Neural-network predictions for possibly hypothetical materials

[ML-r2SCAN+rVV10] SbS glass (atomic ratio Sb:S = 42:58) (remark: a learned potential made the glass): formation energy = -0.19 eV per atom
[ML-r2SCAN+rVV10] amorphous Si75Cr17Ca8 oxynitride with 50% N (remark: a learned potential made the glass): formation energy = -1.90 eV per atom